# Surrogate-model predictions for materials that may not exist (not calculations)

ML-r2SCAN gives AlRhF₆ [P1, No. 1] a net moment of 0.00 μB per atom. ML-r²SCAN+rVV10 with HSE06 band edges gives I4/mmm Cs2HgO2(001) on P63mc MgTe(10-10) a conduction offset (film less substrate) of 2.0 eV. ML-r2SCAN gives Pt₃CoZnY [P6/mmm, No. 191] an interband ε2 (5 eV) of 6.4. ML-r²SCAN+U and HSE06 gives CrSrGe₂O₆ [C2/c, No. 15] an ionic permittivity of 6. ML-r2SCAN predicts that Mo₂Ta₆LaC₈ [P-1, No. 2] has a volume of 12 Å³ per atom. ML-r2SCAN gives Bi₂PbO₄ [P-4, No. 81] a predicted least direct gap with spin-orbit coupling of 2.1 eV. ML-r²SCAN + spin-orbit coupling predicts that MgBa₂C₆O₆N₆ [R-3, No. 148] has a r2SCAN gap with the coupling of 4.8 eV. ML-r2SCAN predicts that ScTi4Ni5 [P4/mmm] has an interband ε2 (2 eV) of 10. ML-r²SCAN+rVV10 gives amorphous Ni65Sr35 oxide (remark: a learned potential made the glass) a mean bond length of 2.35 Å. ML-r2SCAN predicts that In₃Rh₂Zn₂Ge [Cm, No. 8] has a bulk over shear modulus of 2.8. ML-r2SCAN gives Ir₆NiGaPa₁₄ [P6₃mc, No. 186] a reflectance (550 nm) of 62 %. ML-r2SCAN gives In₂₀Zn₁₅Al₃Mn₂Y₄La₆ [P6₃mc, No. 186] an interband ε2 (1.5 eV) of 37.